Estimates from a network trained on simulations for known or invented materials (not simulated directly)

[ML-DFT-r2SCAN] K4SrYTh4BrO12 (space group C2/m), at 300 K: lattice thermal conductivity without isotope scattering = 2.9 W m-1 K-1
[ML-DFT-r2SCAN] CaAg₂P₄O₁₂ (space group No. 125), at a temperature of 300 K: lattice thermal conductivity without isotope scattering = 1.8 W m-1 K-1
[ML-r2SCAN+rVV10] Hf₅Ge₃(101̄0) on a PrOI(001) substrate, fit 2 (remark: this method failed a lab check): interface separation energy = 0.6 J/m²
[ML-DFT-r2SCAN] SrGeO₂S (space group No. 63), temperature: 300: isotope-pure κph at T = 300 K, averaged over directions (BTE, r2SCAN) = 5 W m-1 K-1
[ML-r2SCAN+rVV10] calcium bismuth indium chloride CaBiInCl₆ (space group No. 163): valence-band hole effective mass = 1.0 m_e
[ML-DFT-HSE06] terbium tin niobium oxide TbSnNbO₆ (space group No. 33) (remark: 4f levels left out): predicted Eg = 5.0 eV
[ML-DFT-HSE06] lanthanum hafnium vanadium oxide LaHfVO₆ (space group No. 33): formation enthalpy = -3.2 eV atom⁻¹
[ML-DFT-r2SCAN] sodium tantalum oxide NaTa₃O₈ (space group No. 15), at a temperature of 300 K: lattice thermal conductivity without isotope scattering = 4 W m-1 K-1
[ML-DFT-r2SCAN] lanthanum rhodium iron germanide La₂RhFe₇Ge (space group No. 166): intraband plasma frequency = 2.4 eV
[ML-DFT-r2SCAN] MgAl₄SiP₆ (space group No. 113), (001) surface plane: surface formation energy = 1.2 J/m²
[ML-DFT-r2SCAN] Sn21HIrPd8 (space group Cmmm), (041) surface: workfunction = 4.4 eV
[ML-r2SCAN+rVV10] Zr₀.₆₄Y₀.₂₂Ca₀.₁₄O₀.₂₆N₀.₉₉ glass (remark: a learned potential made the glass): formation energy relative to the pure elements = -2.1 eV atom⁻¹
[ML-DFT-r2SCAN] calcium yttrium selenide CaY₂Se₄ (space group No. 227), (311) surface plane: surface formation energy = 0.7 J/m²
[ML-DFT-HSE06] Si₄₄Se₃₂Ge₂₄ glass (remark: a learned potential made the glass): predicted band gap excluding tail states = 1.9 eV
[ML-DFT-r2SCAN] intermetallic MnZn₄ (space group No. 58): average linear thermal expansion coefficient at 300 K = 21 ppm/K
[ML-r2SCAN+rVV10] calcium lanthanum bismuth oxide Ca₂LaBiO₆ (space group No. 148): shear modulus = 52 GPa